formula & space group & system & functional & remark & result \\
\hline
hexagonal GaN(0001)A with an Au(111) overlayer & - & - & ML-r2SCAN+rVV10 & this method failed a lab check & work of separation 1.98 J m⁻² \\
melt-quenched amorphous Se₅₅S₃₅As₁₀ & - & - & ML-DFT-HSE06 & a learned potential made the glass & predicted bandgap without tail states 2.47 eV \\
IrO₂(110) contact on hexagonal MoTe₂(0001) & - & - & ML-r2SCAN+rVV10 with HSE06 band edges & this method failed a lab check & n-type Schottky barrier height 0.81 eV \\
amorphous Si0.5Y0.5O1.5N0.17 on 4H-SiC & - & - & ML-r2SCAN with hybrid band edges & a learned potential made the glass; this method failed a lab check & CBO (barrier for electrons) 1.51 eV \\
Au₂CuHfTi₂Zn₃ & P6̄2m & (101̄0) face & ML-DFT-r2SCAN & - & surface formation energy 1.70 J m⁻² \\
Al₂As₄Ba₃ & C2/c & pair of Al_Ba and Ba_Al antisite defects, charge: 0 & ML-r2SCAN+rVV10 & - & formation energy of a close antisite pair 3.33 eV \\
NdInO3 & Pnma & - & ML-DFT-r2SCAN & - & total (electronic + ionic) dielectric constant 21.7 \\
ScSi/HfO₂ & - & - & ML-DFT-r2SCAN & a learned potential made the glass; this method failed a lab check & effective gate work function φm,eff 3.43 eV \\
BiF₇Li₂Mg & Pnma & - & ML-DFT-r2SCAN & - & effective mass of holes 5.6 mₑ \\
P63/mmc Hf(10-11) on Pnma SrIn2O4(100) & - & - & ML-r2SCAN+rVV10 with HSE06 band edges & this method failed a lab check & n-type Schottky barrier height -0.33 eV \\
Ba3RaTl & P63/mmc & (10-11) surface & ML-DFT-r2SCAN & - & surface formation energy 0.33 J m⁻² \\
melt-quenched amorphous Ge₄₁Se₃₅Sb₂₄ & - & - & ML-r2SCAN+rVV10 & a learned potential made the glass & Young's modulus E 34.8 GPa \\
AsAuKRbS₄ & P2₁/m & - & ML-DFT-r2SCAN & - & total (electronic + ionic) dielectric constant 7.9 \\
interface between Rh(001) and Hf-terminated HfB₂(0001) & - & - & ML-r2SCAN+rVV10 & this method failed a lab check & work of separation 6.29 J m⁻² \\
Al₂InN₃ & P4₂/mnm & - & ML-DFT-r2SCAN & - & bulk modulus K 181 GPa \\
Fm-3m Al(110) on Pbcm CaNb2O4(010) & - & - & ML-r2SCAN+rVV10 with HSE06 band edges & this method failed a lab check & n-type Schottky barrier height 1.97 eV \\
Cd5SeS4 & R3m & O on Se's site, in the growth that favours it most & ML-r2SCAN+rVV10 with HSE06 band edges & further charges may be stable & formation energy (EF = Eg/2) 0.59 eV \\
amorphous Ge29As48Te23 & - & - & an ML model of a learned potential & - & dens. 5.02 g cm⁻³ \\
amorphous B78Ti22 oxide & - & - & ML-r2SCAN+rVV10 & a learned potential made the glass & dens. 2.34 g cm⁻³ \\
Sc₀.₉P₀.₁O₁.₆/InAs insulator-semiconductor interface & - & - & ML-r2SCAN with hybrid band edges & a learned potential made the glass; this method failed a lab check & CBO (barrier for electrons) 3.61 eV \\
Al₂Mo₃ & I4/mmm & - & ML-DFT-r2SCAN & - & predicted bandgap 0.00 eV \\
AgCa₂MgN₅Ta₃ & P2/m & - & ML-DFT-PBEsol & - & predicted bandgap 0.00 eV \\
F₅Mn₅Nb₃O₁₅V₂ & P2₁/c & (100) face & ML-r2SCAN+rVV10 & - & valence band maximum below the vacuum level 5.66 eV \\
CoNbO₄ & P2/c & point defect Nbᵢ & ML-r2SCAN with HSE06 band edges & further charges may be stable & trap level Et − Ev (0/-) 2.88 eV \\